Values estimated by a neural network for real and hypothetical materials (not simulated directly).

ML-r2SCAN+rVV10 run on rhombohedral AlIrSe3 (space group R-3, #148) finished: bulk modulus K = 84 GPa